ML estimates for materials that may not exist.

According to ML-r²SCAN, ScHf3Zn2 (Pmc21) has a cohesive energy of 4.5 eV/atom. According to ML-r²SCAN, CsH2PO4 (P21/m) has a cohesive energy of 4.5 eV/atom. At the ML-r2SCAN+rVV10 level, PaLaCuS3 (Pnma) shows a cohesive energy of 5.9 eV/atom. At the ML-r²SCAN level, Sr8Pd3Pt2 (Cmmm) shows a cohesive energy of 3.5 eV/atom. At the ML-r2SCAN+rVV10 level, B4H10Cl4NbSe2 (P21) shows a cohesive energy of 3.7 eV/atom. According to ML-r²SCAN, Sr4Hf4Se11 (P4/mmm) has a cohesive energy of 5.0 eV/atom. At the ML-r²SCAN level, Zn2Bi2B8C3O23 (P-1) shows a cohesive energy of 5.9 eV/atom. According to ML-r²SCAN, Fe2BeSi3 (P-3m1) has a cohesive energy of 4.7 eV/atom. At the ML-r²SCAN level, In9PtAu8Sn5Bi4 (I-4m2) shows a cohesive energy of 3.1 eV/atom. According to ML-r2SCAN+rVV10, C5H16ClI2O4PPd (P-1) has a cohesive energy of 3.8 eV/atom. At the ML-r²SCAN level, Zn2Sn3O8 (Pc) shows a cohesive energy of 4.5 eV/atom. At the ML-r²SCAN level, Sc4CaPt (F-43m) shows a cohesive energy of 4.4 eV/atom. At the ML-r2SCAN+rVV10 level, InNbMoO7 (P21/m) shows a cohesive energy of 5.9 eV/atom. According to ML-r²SCAN, CaZnGeSiN4 (I-4) has a cohesive energy of 4.7 eV/atom. At the ML-r2SCAN+rVV10 level, Cs6PaIn4Cl23 (P1) shows a cohesive energy of 3.5 eV/atom. According to ML-r²SCAN, AgNi5 (Cmmm) has a cohesive energy of 4.2 eV/atom. According to ML-r2SCAN+rVV10, Cs3InSbAs (Ima2) has a cohesive energy of 2.4 eV/atom. According to ML-r²SCAN, MgTa2Ru5B2 (P4/mbm) has a cohesive energy of 6.7 eV/atom. At the ML-r²SCAN level, Sr2Rh2Ga (C2/c) shows a cohesive energy of 4.0 eV/atom. According to ML-r²SCAN, Tl6Cu2Zn (Immm) has a cohesive energy of 2.3 eV/atom. At the ML-r2SCAN+rVV10 level, Sn3Y2Se6 (R-3m) shows a cohesive energy of 4.4 eV/atom. According to ML-r²SCAN, Al2CoNiGe4S2 (P-4m2) has a cohesive energy of 4.1 eV/atom. At the ML-r²SCAN level, K6Na14AuTl18 (Pm-3) shows a cohesive energy of 1.8 eV/atom. According to ML-r²SCAN, HfSi2N4 (P63/mmc) has a cohesive energy of 6.3 eV/atom.